Q: What does ML-r2SCAN+U give for K2SrNi(SbO2)6 (Fm-3)?
A: The vibrational energy at 0 K is 52.9 meV per atom.

Q: What does ML-r2SCAN+U give for TaV3CrIrO12 (P42nm)?
A: The vibrational energy at 0 K is 73.3 meV per atom.

Q: What does ML-r2SCAN meta-GGA give for CdMgGe2P4 (I-4)?
A: The vibrational energy at 0 K is 44.3 meV per atom.

Q: What does ML-r2SCAN meta-GGA give for RbClF6 (R-3)?
A: The vibrational energy at 0 K is 45.2 meV per atom.